Surrogate-model predictions

We ran surrogate r2SCAN+rVV10 on Ca(111) on V-ended SrVO3(001) (cubic perovskite structure) (remark: this method has passed no lab check, and failed one on pairs that react) and found that its work of separation is 2.66 J/m².
We ran surrogate r2SCAN+rVV10 on the Si$_{3}$N$_{4}$(11$\bar{2}$0) (P6$_{3}$/m)/TiNiSn(110) (F$\bar{4}$3m) interface and found that its work of separation is 2.52 J/m².
When PbF$_{2}$(110) with a Hf(0001) overlayer is calculated with surrogate r2SCAN+rVV10 (remark: this method failed a lab check: a work of adhesion's change between two substrates), the work of separation is 2.53 J/m².
When the Bi$_{2}$Ir$_{2}$O$_{7}$(111) (Fd$\bar{3}$m)/Ge(111) (Fd$\bar{3}$m) interface is calculated with surrogate r2SCAN+rVV10 (remark: this method failed a lab check: work of separation), the work of separation is 1.98 J/m².
When Nb$_{2}$C(0001) with a Sr(111) overlayer is calculated with surrogate r2SCAN+rVV10 (remark: this method has passed no lab check, and failed one on pairs that react), the work of separation is 2 J/m².
When Cmc21 K2S3(110) on P63/mmc GaS(0001) is calculated with surrogate r2SCAN+rVV10, the work of separation is 0.23 J/m².
We ran surrogate r2SCAN+rVV10 on Pm-3m PrHg(100) on I4/mcm Zr2Ni(211) and found that its work of separation is 2.82 J/m².
When MoO$_{2}$(100) with a RuAl(110) overlayer is calculated with surrogate r2SCAN+rVV10 (remark: this method has passed no lab check, and failed one on pairs that react), the work of separation is 2.18 J/m².
When the TaTe$_{4}$(100) (P4/mcc)/SrCN$_{2}$(01$\bar{1}$2) (R$\bar{3}$m) interface is calculated with surrogate r2SCAN+rVV10 (remark: this method failed a lab check: work of separation), the work of separation is 0.28 J/m².
When the ZrPtGe(100) (Pnma)/TiB$_{2}$(10$\bar{1}$1) (P6/mmm) interface is calculated with surrogate r2SCAN+rVV10, the work of separation is 3.19 J/m².
We ran surrogate r2SCAN+rVV10 on Pbcn V2C(110) on Fm-3m DyH2(110) and found that its work of separation is 3.09 J/m².
When I-42d ZnSnAs2(110) on I-42d ZnSnP2(110) is calculated with surrogate r2SCAN+rVV10, the work of separation is 1.75 J/m².
When the Pt$_{6}$Si$_{5}$(001) (P2$_{1}$/m)/Nb$_{3}$Pt(111) (Pm$\bar{3}$n) interface is calculated with surrogate r2SCAN+rVV10, the work of separation is 4.46 J/m².
We ran surrogate r2SCAN+rVV10 on the ZrTe$_{2}$(0001) (P$\bar{3}$m1)/Sn(101) (I4$_{1}$/amd) interface and found that its work of separation is 0.5 J/m².
We ran surrogate r2SCAN+rVV10 on the PrMg$_{2}$(111) (Fd$\bar{3}$m)/Cr$_{2}$AlC(0001) (P6$_{3}$/mmc) interface and found that its work of separation is 3.2 J/m².
We ran surrogate r2SCAN+rVV10 on the Co$_{2}$FeAl(110) (Fm$\bar{3}$m)/CuGaSe$_{2}$(103) (I$\bar{4}$2d) interface (remark: this method failed a lab check: work of separation) and found that its work of separation is 1.83 J/m².
We ran surrogate r2SCAN+rVV10 on the Sr$_{2}$NBr(10$\bar{1}$4) (R$\bar{3}$m)/RbN$_{3}$(112) (I4/mcm) interface and found that its work of separation is 0.48 J/m².
We ran surrogate r2SCAN+rVV10 on the Ta(110) (Im$\bar{3}$m)/Mn$_{2}$Au(103) (I4/mmm) interface and found that its work of separation is 3.92 J/m².
We ran surrogate r2SCAN+rVV10 on the ScGe(001) (Cmcm)/Ta$_{5}$Si$_{3}$(110) (I4/mcm) interface and found that its work of separation is 3.07 J/m².
When the TiW(110) (Fd$\bar{3}$m) [bcc (110)]/MoTe$_{2}$(0001) (P6$_{3}$/mmc) interface is calculated with surrogate r2SCAN+rVV10 (remark: this method failed a lab check: work of separation), the work of separation is 1.47 J/m².
When Fd-3m YIr2(100) on F-43m CdS(100) is calculated with surrogate r2SCAN+rVV10 (remark: this method failed a lab check: work of separation), the work of separation is 2.24 J/m².
When the ThP(100) (Fm$\bar{3}$m)/Pt$_{2}$Si(101) (I4/mmm) interface is calculated with surrogate r2SCAN+rVV10, the work of separation is 2.33 J/m².
We ran surrogate r2SCAN+rVV10 on the Sr$_{2}$GeSe$_{4}$(010) (Ama2)/Rh$_{2}$O$_{3}$(010) (Pbcn) interface and found that its work of separation is 1.15 J/m².
We ran surrogate r2SCAN+rVV10 on the Pt$_{3}$Si(110) (C2/m)/YB$_{2}$(10$\bar{1}$1) (P6/mmm) interface and found that its work of separation is 3.53 J/m².